Machine-learning estimates, not calculations

o-HfO2 (space group Pca21), extra H atom between lattice sites immediately neighbouring In occupying one Hf site; ML-estimated HSE06 (remark: shallow levels aren't counted); transition level above valence band (0/-2): 4.23 eV
β-Ga2O3, potassium atom occupying a gallium site paired with interstitial lithium; ML-predicted HSE06 (remark: shallow levels aren't counted); +2/+1 level, VBM-referenced: 0.36 eV
wurtzite BeO, Cl on O's site next to interstitial C; ML-predicted HSE06 (remark: shallow levels aren't counted); +1/0 ionization level above the VBM: 5.15 eV
wurtzite GaN, B_Ga-Te_N pair; ML-HSE06 (remark: shallow levels aren't counted); (+2/+1) level measured from the valence band maximum: 0.35 eV
cubic GaAs, Al_Ga substitutional defect in the first coordination shell of the Ag_Ga substitutional defect; ML-predicted HSE06 (remark: shallow levels aren't counted); 0/-1 charge-state transition energy above the VBM: 0.21 eV
alpha-quartz SiO2 (space group P3221), C interstitial paired with an O_i interstitial; ML-HSE06 (remark: shallow levels aren't counted); 0/-1 charge-state transition energy above the VBM: 5.17 eV
hexagonal La2O3, F-on-O substitution in the first coordination shell of one Sn atom in place of a host La atom; ML-HSE06 (remark: shallow levels aren't counted); energy of the +2/0 transition above the valence band top: 3.47 eV
zinc-blende SiC, complex of interstitial N and one Co atom in an interstitial position at nearest-neighbour separation; estimated HSE06 (remark: shallow levels aren't counted); E(+1/0) − E_VBM: 1.5 eV
wurtzite AlN, Nb_Al substitution beside a Ge_Al substitution; estimated HSE06 (remark: shallow levels aren't counted); transition level above valence band (+3/+2): 2.41 eV
antiferrodistortive SrTiO3, nearest-neighbor pair of a Zn_Ti substitution and Ga at a Ti site; ML-HSE06 (remark: shallow levels aren't counted); ε(0/-1) above the valence band maximum: 0.59 eV
rhombohedral LaAlO3 (space group R-3c), Cr_i interstitial beside tin on the aluminum site; ML-HSE06 (remark: shallow levels aren't counted); transition level above valence band (+2/+1): 3.81 eV
HfZrO4 (space group Pc), Sc on Hf's site next to interstitial Na, an ordered alloy; surrogate HSE06 (remark: shallow levels aren't counted); energy of the +1/0 transition above the valence band top: 0.53 eV